Calculated results with some random noise added

A nearest-neighbor pair of substitutional Be on the Ga sublattice and substitutional Be on the Ga sublattice in β-Ga2O3 was studied in approximate HSE06 (remark: the host may rearrange around Be_Ga–Be_Ga(+2)), where its complex binding energy, Be_Ga(+1) + Be_Ga(+1) → Be_Ga–Be_Ga(+2) equals 0.19 eV. Within approximate HSE06, a H interstitial beside C replacing an Al atom in α-Al2O3 is found to have a binding energy for C_Al(-1) + H_i(+1) → C_Al–H_i(0) of 4.29 eV.